indium cobalt fluoride (In₃Co₂F₁₅) has an ML-estimated hardness of approximately 4.08 GPa.
tungsten oxide (W₂O₃) has an ML-estimated hardness of approximately 58 GPa.